Approximate values from a learned model (not calculations):

When the a-ZrO2/Os3Be interface is calculated with ML-r²SCAN (remark: a learned potential made the glass; this method failed a lab check), the effective work function (EWF) is 4.33 eV.

We ran ML-r²SCAN on the a-Al2O3/Ag3Zr interface, with 2 interfacial O atoms per nm² (remark: a learned potential made the glass; this method failed a lab check) and found that its effective work function (EWF) is 4.20 eV.

We ran ML-r²SCAN on Ba3Zr on amorphous HfO2 with 7 O/nm² between them (remark: a learned potential made the glass; this method failed a lab check) and found that its effective work function (EWF) is 3.29 eV.

When the a-Al2O3/HfOs interface, with 2 interfacial O atoms per nm² is calculated with ML-r²SCAN (remark: a learned potential made the glass; this method failed a lab check), the effective work function (EWF) is 3.89 eV.